Rough figures, taken from calculations and perturbed at random.

Property: highest saddle-point energy for solute jumps; system: Zn migration by the vacancy mechanism in MgO (Fm-3m, rock-salt, on Mg's site, paired with a vacancy of Mg, charge -2) (remark: 1 of the search's elastic bands or relaxations gave no result, which could hide a lower path); approximate r2SCAN value: 1.3 eV.
Modelling the aluminum niobate (001)/Sb2AsS2 (20-1) heterointerface with approximate r2SCAN+rVV10 with HSE06 band edges, one finds that the conduction band offset ΔE_c (positive if lower in Sb2AsS2) is about 1.08 eV.
With exchange and correlation described by approximate HSE06, the pairing energy for neutral defects (energy cost of separating the pair) for an Y-for-Al substitution next to a Zr-for-Al substitution in wurtzite aluminum nitride is about 0.72 eV.
Density functional theory with approximate r2SCAN puts the intergranular segregation free energy for Ca in Mo at 550 K at about -1.6 eV.
We consider antisite Si on the C sublattice next to a N interstitial in 4H-silicon carbide (P6_3mc) (remark: Si_C–N_i(+3) can rearrange into a lower defect; Si_C–N_i can rearrange into a lower defect), for which the approximate r2SCAN metastable (3+/2+) level relative to the valence band maximum is about 0.36 eV.
The short answer is that the approximate r2SCAN highest saddle-point energy for solute jumps for diffusion of Ti-site Al via Ti vacancies in hcp titanium is 1.6 eV.
The predicted (-/2-) level's depth below the conduction band minimum for antisite As on the Ga sublattice next to a Cu-for-Ga substitution in cubic gallium arsenide (remark: at or just beyond a band edge in HSE06), using approximate HSE06, is about 0.19 eV.
The short answer is that the approximate HSE06 pairing energy for neutral defects (energy cost of separating the pair) for a N-for-O substitution next to a N-for-O substitution in cuprite cuprous oxide is -0.36 eV.
